Predictions of a model fitted to DFT for known or invented materials

Formula & Space group & System & Method & Result \\
\hline
monoclinic K$_2$H$_2$Si$_2$O$_6$·2H$_2$O & P2$_1$/c, #14 & - & ML-r2SCAN meta-GGA & hole effective mass 15.2 m_0 \\
Sr14Al2Hg3Ge7Se34 & P-1 & neutral Se vacancy, Se-rich & ML-r²SCAN+rVV10 & formation enthalpy 0.97 eV \\